Estimated by a model fitted to DFT

According to ML-predicted r²SCAN+rVV10, Fm-3m ZrN(100) on P63/mmc TiSe(10-10) has a work of separation of 0.93 J/m².
At the ML-predicted r²SCAN+rVV10 level, GdFeO3-type SrRuO₃(010) grown on face-centered cubic Au(110) shows a work of separation of 1.5 J/m².
At the ML-predicted r²SCAN+rVV10 level, α-Ti₃SiC₂(0001) grown on orthorhombic TlF(100) (remark: this method failed a lab check: work of separation) shows a work of separation of 1.3 J/m².
According to ML-predicted r²SCAN+rVV10, face-centered cubic Th(111) grown on cubic LaB₆(111) has a work of separation of 2.43 J/m².
At the ML-predicted r²SCAN+rVV10 level, cubic CsBr(110) grown on cubic CdS(110) shows a work of separation of 0.45 J/m².
According to ML-predicted r²SCAN+rVV10, Cu(111) bonded to Ca-ended CaTiO₃(010) (remark: this method failed a lab check: a work of adhesion's change between two substrates) has a work of separation of 0.89 J/m².
At the ML-predicted r²SCAN+rVV10 level, TiAl(101) bonded to KCl(110) (remark: this method failed a lab check: a work of adhesion's change between two substrates) shows a work of separation of 0.56 J/m².
According to ML-predicted r²SCAN+rVV10, hexagonal Tm(10-10) grown on inverse perovskite Ti₃AlN(100) has a work of separation of 2.6 J/m².
At the ML-predicted r²SCAN+rVV10 level, Pb(001) on ReO3(110) (rhenium trioxide structure) (remark: this method has passed no lab check, and failed one on pairs that react) shows a work of separation of 0.55 J/m².
According to ML-predicted r²SCAN+rVV10, face-centered cubic Al(110) grown on cubic Co₂MnSi(111) has a work of separation of 4.31 J/m².
At the ML-predicted r²SCAN+rVV10 level, Pbcm CaNb2O4(100) on I-42d ZnSnAs2(100) shows a work of separation of 1.45 J/m².
According to ML-predicted r²SCAN+rVV10, antifluorite K₂S(111) grown on orthorhombic RuAs₂(010) has a work of separation of 0.3 J/m².